These calculated values have been blurred a little, so none is exact.

When the tin-oxygen pair (Sn$_{In}$–O$_{i}$) in c-diindium trioxide is treated with approximate HSE06, the (+/-) transition level below the conduction band is about 0.1 eV.
In the approximate r2SCAN description of a solid solution of boron in tantalum at a temperature of 550 K, the ΔG$_{seg}$ (bulk → GB) is about -3.24 eV.
Approximate r²SCAN+rVV10 with HSE06 band edges predicts the hole barrier from K$_2$O into LaTaO$_4$ for potassium oxide (110)/lanthanum tantalate (100) to be 1.57 eV.
The value we adopt for the approximate HSE06 migration barrier in all three dimensions of interstitial calcium diffusion in red copper oxide (Pn$\bar{3}$m, cubic, cuprite, q = +2) is 0.15 eV.
In the approximate HSE06 description of S on N's site next to interstitial N in wurtzite GaN (P63mc), the complex binding energy (positive if bound) for neutral pair from neutral constituents is about 1.26 eV.
Here the metastable (5+/4+) transition level above the valence band for the aluminum-nitrogen pair (Al$_{Si}$–N$_{O}$) in zircon-type ZrSiO$_4$ (remark: Al_Si–N_O(+4) has rearranged away from the named sites) is given by approximate HSE06 as 0.0 eV.
For reference, the approximate r2SCAN (3+/2+) triple donor level above the valence band for C on O's site next to interstitial Na in alpha-quartz SiO2 (P3221) (remark: C_O–Na_i(+3) may not be converged; C_O–Na_i(+2) may not be converged; the host may rearrange around C_O–Na_i(+3)) is about -0.5 eV.
The table lists the approximate HSE06 complex binding energy (positive if bound) for Fermi energy at the conduction band edge for the phosphorus-vacancy pair (P$_{C}$–v$_{C}$) in cubic diamond (carbon) as 9.29 eV.
Using approximate HSE06, we find that the energy of segregation from the silicon interior to the interface for substitutional Ga on Ge or Si sites at the Ge/Si(001) interface (at a coverage of 1.69 × 10¹⁴ atoms cm⁻²) is -0.56 eV.
If you need the transfer energy from bulk Si to bulk Si$_{0.5}$Ge$_{0.5}$ for substitutional Al on Ge or Si sites at the Si$_{0.5}$Ge$_{0.5}$/Si(001) interface (at a coverage of 1.69 × 10¹⁴ atoms cm⁻²) (remark: the alloy is an ordered stand-in), approximate r2SCAN gives -0.4 eV.
The barrier height Φ$_{Bp}$ for osmium/zinc selenide (110) (remark: this method failed a lab check: a barrier's change between two contacts on one III–V crystal; this method failed a lab check: a barrier's change between two nitrides or other such compounds on Si or Ge), according to approximate r²SCAN with HSE06 band edges, is 1.78 eV.
Note on the LaZn$_5$(10$\bar{1}$0)/copper aluminum ditelluride (001) interface (remark: this method failed a lab check: a barrier's change between two metals on one substrate): barrier height Φ$_{Bp}$ with approximate r²SCAN+rVV10 with HSE06 band edges is about 0.9 eV.
Q: What is the approximate r2SCAN partition energy in Al$_{0.25}$Ga$_{0.75}$As relative to GaAs for S substituting for As at the Al$_{0.25}$Ga$_{0.75}$As/GaAs(001) heterointerface (at a coverage of 1.56 × 10¹⁴ atoms cm⁻²)? A: -0.1 eV.
